Machine-learning estimates for known or invented materials.

[ML-r²SCAN] chromium in Pnnm: bulk modulus K = 109 GPa